Estimates, from a fitted model

# ML-estimated elastic constant C12 [GPa]; ML-estimated volume per atom [Å³]
MnOTi: 100 11.54
AsBrF9SbSr: 18 17.29
Au0.9Zn0.1: 140 16.66
Br10GaLiTe: 6.3 33.4
Mn3Ga2(SnO4)3 (Ia-3d): 120 11.71
Hg0.5Be0.5Se: 51 21.8
Pr2O2(SiN2): 100 14.31
Ti0.9Mn0.1: 70 16.87
O11Ti5: 170 10.66
BaCuNi (Fm-3m): 28 23.5
Si0.08Al0.72Co6.32W0.88: 170 11.52
Cu0.77Ag0.23: 110 13.05
BeHf2S8Sc2: 47 20.1
NaSrF3: 28 14.97
Pt0.68Rh0.32: 220 14.60
MnPdRh: 140 14.41
Fe0.89Co0.11Pt (P4/mmm, No. 123): 100 13.72
Pt0.88Ag0.12: 220 15.13
Ti0.8Mn0.2: 90 15.96
Mn0.01H2Pb0.99O2: 21 12.58
PbCd0.47Ta0.53O3 (Pm-3m): 90 14.13
AsInSb2: 35 27.2
Tb2Te7Ti2: 26 28.1
Ir0.21Os0.79: 230 13.95